Estimated by a model fitted to DFT

Crystal & Functional & Work of interfacial separation [J/m2] \\
\hline
MoC(11$\bar{2}$0)/hexagonal C(0001) interface & ML-estimated r2SCAN+rVV10 & 0.7 \\